Estimates, from a fitted model

# ML-estimated high-frequency relative permittivity; ML-estimated polycrystalline bulk modulus [GPa]
Pb0.23Sn0.77Se | 25 44
SrCeS2 | 5.4 63
CdIr0.5Ru1.5O4 | 8 190
Eu0.94Ba0.06F3 | 2.5 80
K4NaIO6 (Pbca) | 2.7 42
InSb3Br18 | 4.2 9
AgCrSe4Mo | 13 68
RbCl3O11 | 2.4 15
ReP3Cl7 | 3.8 10
Sr3EuRhS6 (R-3c) | 6.7 65
ClF5 (C2/c) | 2.4 8
Zn0.85Cd0.15Se | 6.0 62
Al0.3895Y0.0205In0.05Ga0.54N | 4.7 190
BaSc2S4 | 6.1 71
Ta2Pd3S8 (Pbam) | 11 30
NaCl0.98Br0.02 | 2.3 25
Er2Cd3I6Br6 | 4.1 15
Si3C0.4N3.6 | 4.3 230
LuBr3 | 3.4 18
Si0.6Sn3.4P2.65 | 17 50
RbNbSi4Pb3O14 | 3.5 63
CaTi4Ni3O12 | 5.6 210
Cd7BiB12 | 11 120
Pb1.83Mg0.3Nb1.7O6.39 | 5.7 90